crystal  symmetry  case  method  remark  result
trigonal Al₃Fe₄Ir₂  No. 164  -  ML-r²SCAN  -  ΔH_f -0.5 eV per atom
LuB₂/AlGaAs₂ (001) interface  -  -  ML-r²SCAN  -  interfacial energy 0.8 J/m2
a-As₆S₉₄ (at.%)  -  -  ML-r2SCAN+rVV10  a learned potential made the glass  E-modulus 11 GPa
rhombohedral Er₈OSe₄Te₃  No. 166  -  ML-r²SCAN  -  Drude plasma frequency 2.2 eV
YInO3/LaGaO3 on KTaO3(001)  -  -  an ML model of a dielectric-dependent hybrid with spin–orbit coupling  this method failed a lab check  conduction-band offset (LaGaO₃ minus YInO₃) 0.5 eV
orthorhombic Bi₁₂Br₃ClO₈S₈  No. 62  -  ML-r2SCAN+rVV10  -  conduction-band effective mass 0.5 m_e
amorphous Al50Si50 oxynitride with 6% N  -  -  ML-r²SCAN  a learned potential made the glass  predicted E_gap (incl. tail states) 4.0 eV
tetragonal As₁₆Be₈NbSn₇  No. 82  -  ML-r2SCANh  -  predicted electronic band gap 0.7 eV
triclinic Al₅AsAu₂Li₂S₈  No. 2  -  ML-r²SCAN  -  K_0 45 GPa
InGaP₂ (112) [zincblende (110)] contacted by BaNb₇O₉ (001), coincidence cell 3  -  -  ML-r2SCAN+rVV10 with HSE06 band edges  this method failed a lab check  E_c − E_F at the interface 0.8 eV
triclinic CsMnO₁₅VZr₆  No. 2  -  ML-r²SCAN  -  predicted electronic band gap 0.9 eV
KBS2  R-3c  S vacancy  ML-DD-RSH-CAM  further charges may be stable  acceptor ionization energy (0/−) 4.5 eV
tetragonal B₈Ba₄Br₂INaO₁₈Y₂  No. 102  (110)-oriented surface, from the bulk band edges  ML-HSE  -  ionization potential (IP) 6.7 eV
Ta2In2Ga2CoCu  I4mm  Ta migration by the vacancy mechanism, path: the easiest  ML-r2SCAN on a learned potential's paths  -  activation energy for migration 2.5 eV
hexagonal Si₃N₄ (101̄0) contacted by TiSe₂ (0001)  -  -  ML-r2SCAN+rVV10 with HSE06 band edges  this method failed a lab check  E_c − E_F at the interface 4.5 eV
BiAl5Si2Te4  C2/m  -  ML-r2SCAN+rVV10  without LO-TO splitting  ω_max(Γ) 477 cm-1
triclinic Ba₃CaN₈O₈Si₈  No. 1  -  ML-r²SCAN  -  K_0 106 GPa
K2PuBr2Cl4  C2/m  -  ML-r2SCAN+rVV10  -  hole eff. mass 4 m_e
orthorhombic CuSe₂SrTeY  No. 63  -  ML-r2SCAN+rVV10  without LO-TO splitting  ω_max(Γ) 199 cm-1
Ga₀.₇₅In₀.₂₅As/Al₀.₇₅In₀.₂₅As heterojunction, coherently strained to (001)-oriented InP  -  -  ML-HSE06 with spin–orbit coupling  this method failed a lab check  valence-band offset (In₀.₂₅Ga₀.₇₅As minus In₀.₂₅Al₀.₇₅As) 0.4 eV
monoclinic FeMnS₄  No. 10  -  ML-HSE  -  predicted electronic band gap 0.0 eV
rhombohedral C₇Ga₄Hf₂Si₂  No. 166  -  ML-r²SCAN  -  shear modulus of elasticity 139 GPa
cubic NTa₃V  No. 221  -  ML-r²SCAN  -  predicted electronic band gap 0.0 eV
TaAl₃/Si (001) interface, with Pd segregated at the interface  -  -  ML-r2SCAN with HSE06 band edges  this method failed a lab check  E_c − E_F at the interface 0.5 eV